Crystal, Functional, Remark, Threshold shift [V]
amorphous SiO2/HfO2 with an oxide layer of 75% W and 25% Dy, ML-r2SCAN meta-GGA, a learned potential made the glass; this method failed a lab check; the HfO2 is largely crystalline, -0.201
amorphous SiO2/HfO2 with an oxide layer of Pm, ML-r2SCAN meta-GGA, a learned potential made the glass; this method failed a lab check; the HfO2 is largely crystalline, -0.546
amorphous SiO2–HfO2 dielectric stack incorporating a layer of Y–W–O with cation fractions of 50% Y and 50% W, ML-r2SCAN meta-GGA, a learned potential made the glass; this method failed a lab check; the HfO2 is largely crystalline, -0.248
amorphous SiO2/HfO2 with an oxide layer of 50% Ba and 50% Te, ML-r2SCAN meta-GGA, a learned potential made the glass; this method failed a lab check; the HfO2 is largely crystalline, -1.040
amorphous SiO2/HfO2 with an oxide layer of 75% B and 25% Cs, ML-r2SCAN meta-GGA, a learned potential made the glass; this method failed a lab check; the HfO2 is largely crystalline, -0.968
"amorphous SiO2/HfO2 with an oxide layer of 50% Mg and 50% Sr, at 10.9×10¹⁴ cations/cm²", ML-r2SCAN meta-GGA, a learned potential made the glass; this method failed a lab check; the HfO2 is largely crystalline, -0.820
amorphous SiO2–HfO2 dielectric stack incorporating a layer of U–Zr–O with cation fractions of 50% U and 50% Zr, ML-r2SCAN meta-GGA, a learned potential made the glass; this method failed a lab check; the HfO2 is largely crystalline, -0.174
amorphous SiO2/HfO2 stack with an oxide layer whose cations are 50% lanthanum and 50% tantalum at a combined areal density of 10.9×10¹⁴ cm⁻², ML-r2SCAN meta-GGA, a learned potential made the glass; this method failed a lab check; the HfO2 is largely crystalline, -0.363
amorphous SiO2–HfO2 dielectric stack incorporating a layer of La–Yb–O with cation fractions of 75% La and 25% Yb, ML-r2SCAN meta-GGA, a learned potential made the glass; this method failed a lab check; the HfO2 is largely crystalline, -0.557
amorphous SiO2–HfO2 dielectric stack incorporating a layer of B–Te–O with cation fractions of 50% B and 50% Te, ML-r2SCAN meta-GGA, a learned potential made the glass; this method failed a lab check; the HfO2 is largely crystalline, -0.737
"amorphous SiO2/HfO2 with an oxide layer of 50% Nd and 50% In, at 3.6×10¹⁴ cations/cm²", ML-r2SCAN meta-GGA, a learned potential made the glass; this method failed a lab check; the HfO2 is largely crystalline, -0.383
amorphous SiO2–HfO2 dielectric stack incorporating a layer of Li–Mo–O with cation fractions of 75% Li and 25% Mo, ML-r2SCAN meta-GGA, a learned potential made the glass; this method failed a lab check; the HfO2 is largely crystalline, -0.866